Q: What does ML-r2SCAN+rVV10 give for K2LiAlF6 in P1?
A: The predicted electronic band gap is 7.71 eV.

Task: estimate the ML-r2SCAN+rVV10 result for the tin cobalt selenide SnCo2Se3 in No. 156.
Answer: predicted electronic band gap 0.00 eV

Task: estimate the ML-r2SCAN result for AgFe5ZnB2Sb2 in No. 119.
Answer: predicted electronic band gap 0.00 eV

Task: estimate the ML-r2SCAN result for the rubidium potassium gold fluoride Rb3KAu2F9 in No. 164.
Answer: predicted electronic band gap 0.00 eV